ML estimates for real and hypothetical materials

[ML-r2SCAN+rVV10] a-Si₀.₇₈Ca₀.₂₂O₀.₃₂₄N₀.₉₇₁ (remark: a learned potential made the glass): modulus of elasticity = 162 GPa